# Approximate values from a learned model for possibly hypothetical materials (not first-principles results)

ML-DFT (r2SCAN) gives O$_{12}$P$_{4}$Si (#15) a bandgap pressure coefficient α$_{P}$ of 61 meV/GPa.
ML-DFT (r2SCAN) predicts that Mg$_{2}$PaScTe$_{6}$ (#146) has a bandgap pressure coefficient α$_{P}$ of -1 meV/GPa.
ML-DFT (r2SCAN) predicts that Al$_{2}$O$_{11}$Te$_{4}$ (#148) has a bandgap pressure coefficient α$_{P}$ of -12 meV/GPa.
ML-r2SCAN+U+rVV10 predicts that BrHgO (#59) has a bandgap pressure coefficient α$_{P}$ of -26 meV/GPa.